Properties predicted by machine learning for known or invented materials

## CuNiSnS4 [Imma]
ML-HSE06 results
estimated VBM–CBM gap: 0.0 eV

## Ba3GaN3HF [Cc]
ML-HSE06 results
estimated VBM–CBM gap: 2.7 eV

## BaAs2B2O7 [R32, rhombohedral]
ML-HSE06 results
estimated VBM–CBM gap: 5.3 eV

## Hg3NbSe8 [R-3m]
ML-HSE06 results
estimated VBM–CBM gap: 0.0 eV

## ScAuEuS3 [P2_12_12_1, orthorhombic]
ML-HSE06 results
estimated VBM–CBM gap: 1.4 eV

## As7PS16 [P4/mmm, tetragonal]
ML-HSE06 results
estimated VBM–CBM gap: 1.0 eV

## NiSnF6 [R-3]
ML-HSE06 results
estimated VBM–CBM gap: 5.5 eV

## HgMgCs2Br6 [Fm-3m, cubic]
ML-G0W0 with spin-orbit coupling results
estimated VBM–CBM gap: 2.5 eV

## BeCsI3 [C2/m, monoclinic]
ML-HSE06 results
estimated VBM–CBM gap: 5.0 eV

## K2Ce(NO3)6 [P21/c]
ML-HSE06 results
estimated VBM–CBM gap: 3.1 eV

## AlRb2BO4 [F-43m, cubic]
ML-HSEsol results
estimated VBM–CBM gap: 6.0 eV

## HgLiK2Cl5 [I-42d, tetragonal]
ML-HSE06 results
estimated VBM–CBM gap: 3.8 eV

## InYS3 [Fddd, orthorhombic]
ML-HSE06 results
estimated VBM–CBM gap: 2.5 eV

## RbKCeBr6 [P-31c]
ML-HSE06 results
estimated VBM–CBM gap: 2.7 eV

## Pr10Ag3Sn3 [P63/mcm]
ML-HSE06 results
remark: 4f levels left out
estimated VBM–CBM gap: 0.0 eV

## AuCu2CrZrS5 [Cm, monoclinic]
ML-HSE06 results
estimated VBM–CBM gap: 1.3 eV

## Mg3Sn2O7 [Cmc21]
ML-HSE06 results
estimated VBM–CBM gap: 4.3 eV

## Ce2Te5 [Cmcm, orthorhombic]
ML-HSE06 results
estimated VBM–CBM gap: 0.0 eV

## TbTlF4 [P3m1, trigonal]
ML-GW (G0W0@r²SCAN) results
remark: 4f levels left out
estimated VBM–CBM gap: 6.8 eV

## La4Zn6FeBi8Pd [Pmm2]
ML-HSE06 results
estimated VBM–CBM gap: 0.0 eV

## MgSeO4 (magnesium selenate) [P2/c, monoclinic]
ML-G0W0 with spin-orbit coupling results
estimated VBM–CBM gap: 4.6 eV

## Ga2InBiS6 [C2/c, monoclinic]
ML-HSE06 results
estimated VBM–CBM gap: 2.1 eV

## BiYN2 [Pna2_1, orthorhombic]
ML-HSEsol results
estimated VBM–CBM gap: 1.9 eV

## Rh2Cs2S3O [Pbca, orthorhombic]
ML-HSE06 results
estimated VBM–CBM gap: 2.0 eV

## B28H36As2 [P-1, triclinic]
ML-HSE06 results
estimated VBM–CBM gap: 5.0 eV

## Be4Mg3Te7 [P2_1, monoclinic]
ML-HSE06 results
estimated VBM–CBM gap: 3.1 eV

## ZrSc2CaO6 [C2/m, monoclinic]
ML-HSE06 results
estimated VBM–CBM gap: 5.6 eV

## KTP-type KGaPO4F
ML-HSE06 results
estimated VBM–CBM gap: 6.4 eV

## WTe3O12 [Pmm2, orthorhombic]
ML-GW (G0W0@r²SCAN) results
estimated VBM–CBM gap: 3.6 eV

## SnMgLiSi2N5 [P2_1, monoclinic]
ML-DD-r²SCANH with spin-orbit coupling results
estimated VBM–CBM gap: 4.7 eV

## C10H13Br2NO4 [P-1, triclinic]
ML-HSE06 results
estimated VBM–CBM gap: 4.1 eV

## CuLa16Sr3RaBa3O32 [Ibam, orthorhombic]
ML-HSE06 results
estimated VBM–CBM gap: 3.5 eV